Properties predicted by machine learning for real and hypothetical materials (not simulated directly).

SrMg$_2$PtSi [I4mm] by ML-r²SCAN → imaginary dielectric function ε$_2$ (interband only) at 2 eV 21.1
La$_6$Ti$_3$Hg$_{10}$Se$_8$S$_8$ [P$\bar{3}$m1] by ML-r²SCAN+rVV10 → modulus of elasticity 27.2 GPa
Mo5ZnB2 [C2] by ML-r²SCAN → lowest plasma frequency ω$_p$ 3.12 eV
ScHfPt4Zn2 [P4/mmm] by ML-r²SCAN → reflectivity at 650 nm 60.1 %